Output of a DFT surrogate for real and hypothetical materials (not simulated directly).

Pt4Ag2La8Sr15Ba4 in #10 by ML-r2SCAN+rVV10 => intraband plasma frequency 1.39 eV